a tetragonal Zr₂O₂Te(103) slab (No. 139) was studied in ML-DFT (r2SCAN), where its work function equals 3.40 eV.

The (110) surface of GdTaB4 (Pbam) was studied in ML-DFT (r2SCAN), where its work function equals 3.68 eV.